Machine-learning estimates, not calculations

ML-estimated r²SCAN+rVV10 gives a film of Ga2O3(100) [C2/m] on PbS(110) [Fm-3m] a work of separation of 0.7 J/m².

ML-estimated r²SCAN+rVV10 gives a film of Ca4As2O(101) [I4/mmm] on PbTe(111) [Fm-3m] a work of separation of 1 J/m².

ML-estimated r²SCAN+rVV10 gives I4/mmm MoSi2(110) on Im-3m Nb(110) a work of separation of 4.7 J/m².

ML-estimated r²SCAN+rVV10 predicts that a film of Ni2Ge(101) [Pnma] on ZrGe2(021) [Cmcm] has a work of separation of 2.7 J/m².

ML-estimated r²SCAN+rVV10 predicts that Fm-3m SrF2(111) on R-3m Cs2O(0001) has a work of separation of 0.3 J/m².

ML-estimated r²SCAN+rVV10 gives Pm-3m TiRu(100) on Fd-3m Ge(100) (remark: this method failed a lab check: work of separation) a work of separation of 3.5 J/m².

ML-estimated r²SCAN+rVV10 gives a film of Co(10-10) [P6_3/mmc] on CsAu(110) [Pm-3m] (remark: this method failed a lab check: work of separation) a work of separation of 1.2 J/m².

ML-estimated r²SCAN+rVV10 gives a film of Pd4Se(100) [P-42_1c] on LaRu2(100) [Fd-3m] a work of separation of 3.9 J/m².